Estimates for ideal, clean interfaces

crystal	method	remark	work of separation [J/m^2]
NbIr$_3$(100) on a strontium sulfide (100) substrate	surrogate r²SCAN+rVV10	this method failed a lab check: work of separation	1.5
C2/c VS4(010) on Fddd Ag2SO4(111)	surrogate r²SCAN+rVV10	-	0.6
V(110) on WSi2(001) (molybdenum disilicide structure)	surrogate r²SCAN+rVV10	this method has passed no lab check, and failed one on pairs that react	4.8
R-3m Sb(0001) on Fm-3m Na2O(111)	surrogate r²SCAN+rVV10	this method failed a lab check: work of separation	0.3
Sr$_2$SnS$_4$(010) on a calcium pyroniobate (110) substrate	surrogate r²SCAN+rVV10	-	0.9
Sr(001) on MoB(110) (α-MoB structure)	surrogate r²SCAN+rVV10	this method has passed no lab check, and failed one on pairs that react	1.9
Pd$_3$Te$_2$(110) on a Cu$_2$MgSiSe$_4$(010) substrate	surrogate r²SCAN+rVV10	this method failed a lab check: work of separation	0.7
Nb$_4$O$_5$(100) on a HfMo$_2$(111) substrate	surrogate r²SCAN+rVV10	-	4.2
I4/mmm VNi3(001) on I41md NbP(001)	surrogate r²SCAN+rVV10	-	5.2
nickel ditelluride (0001) on a trigonal lanthanum oxide (01$\bar{1}$1) substrate	surrogate r²SCAN+rVV10	this method failed a lab check: work of separation	0.5
palladium ditelluride (0001) on a mercuric fluoride (111) substrate	surrogate r²SCAN+rVV10	this method failed a lab check: work of separation	0.8
strontium(10$\bar{1}$1) on a thulium oxyiodide (001) substrate	surrogate r²SCAN+rVV10	this method failed a lab check: work of separation	0.8
nickel(II) sulfide (02$\bar{2}$1) on a Co$_2$FeSi(111) substrate	surrogate r²SCAN+rVV10	-	3.3
dicobalt boride (101) on a chromium(100) substrate	surrogate r²SCAN+rVV10	-	3.9
platinum silicide (100) on a TiPtSn(110) substrate	surrogate r²SCAN+rVV10	this method failed a lab check: work of separation	3
actinium oxychloride (001) on a magnesium tantalate (100) substrate	surrogate r²SCAN+rVV10	-	0.6